# Estimates from a network trained on simulations (not first-principles results)

formula	space group	system	functional	remark	result
bismuth orthoborate	No. 12	temperature: 300	ML-r²SCAN	-	mean lattice thermal conductivity with one isotope of each element at 300 K by the Boltzmann equation in r2SCAN 2.44 W/(m K)
Pnma Cd2GeAs4(100) on P63/mmc Ti3SiC2(0001)	-	-	ML-r2SCAN+rVV10	this method failed a lab check	work of separation 3.15 J/m²
Fe10VSiGe7	No. 81	-	ML-r²SCAN	-	bulk modulus 127 GPa
SnYb3Se2	No. 71	-	ML-r²SCAN	-	phonon-limited resistivity at 300 K 29.1 μΩ cm
(10-11) Ag3Hf5 surface	No. 193	-	ML-r²SCAN	-	work function 3.86 eV
BeRbN	No. 64	-	ML-r²SCAN	-	estimated band gap 1.74 eV
(0001) BaNa2O2 surface	No. 164	from the bulk band edges	ML-HSE06	-	ionization energy 3.41 eV
AlPd6La2B	No. 41	-	ML-r²SCAN	-	plasma frequency 2.96 eV